Approximate values from a learned model for real and hypothetical materials (not calculations)

Calculations on the interface between Tl and ZnS(001) with ML-r²SCAN yield an interface energy of 0.4 J/m².
Calculations on NdSbS (Pnma) with ML-HSE (remark: 4f levels left out) yield a predicted band gap of 0.0 eV.
With an ML model of the study of adsorption in HSE06+D4 (starting from r2SCAN's structures), we obtain for the (11-20) surface of ZnSnS3 (R3c) an adsorption energy of OH by HSE06+D4 of 0.8 eV.
Calculations on the (001) face of Sr6Te3SeSO (C2/m) (from the bulk band edges) with ML-HSE yield an ionization potential of 4.9 eV.